Estimates, from a fitted model

Each compound, then its ML-estimated bandgap [electron volts]
K4Ta2S11 2.47
Zn0.42Mn0.58Ga2Se4 2.45
Y2S1.2O1.8 (No. 11) 4.36
As4BrCl3S4 2.40
NbAg7Se6 1.07
MgBaSnS4 2.82
Cu12As0.6Bi3.4O13 1.86
YVSiS2O10 2.87
Al0.77In0.23As0.4Sb0.6 1.44
Pb(SO3)2 4.85
Cd12Ge17(Gd4O29)2 4.02
Cs0.96Rb0.04YCdSe3 2.54
Ga4GeS7 3.22
CsPbBr1.6Cl1.4 2.56
Ba1.92Sr0.08InSbSe5 1.93
GdCd4Dy3O10 (No. 8) 3.57
Sn(SO4)2 5.01
CP3N2Cl11.7O1.3 4.44
La3BeAlSe7 2.45
KGeAsS5 (No. 55) 2.35
Ca2MgOsO6 (No. 14) 0.69
SrRbB5O9 4.40
KBa6P6C2N17 4.45
CsBiGeTe4 0.69